These calculated values have been blurred a little, so none is exact.

The approximate r2SCAN prediction for the lowest energy found relative to the nearest pair (charge 0, 4.57 Å apart) of the V$_\text{O}$–Mg$_\text{Zr}$ center in monoclinic ZrO$_{2}$ (#14) is 0.89 eV.
Using approximate r2SCAN, we find that the lowest energy found relative to the nearest pair (charge -3, 4.05 Å apart) for the La$_\text{Zr}$–C$_\text{O}$ center in monoclinic ZrO$_{2}$ (#14) is about -0.55 eV.
The value we adopt for the approximate r2SCAN lowest energy found relative to the nearest pair (charge -2, 3.88 Å apart) of the Sc$_\text{Zr}$–N$_\text{O}$ center in m-ZrO$_{2}$ is 0.0 eV.
The approximate r2SCAN data give the lowest energy found relative to the nearest pair (charge +1, 3.74 Å apart) for the Sn$_\text{Ga}$–P$_\text{N}$ center in GaN as -0.32 eV.
If approximate r2SCAN is used for the Ge$_\text{Ga}$–Ca$_\text{Ga}$ center in β-Ga$_{2}$O$_{3}$ (#12), the resulting lowest energy found relative to the nearest pair (charge 0, 4.47 Å apart) is about 0.17 eV.
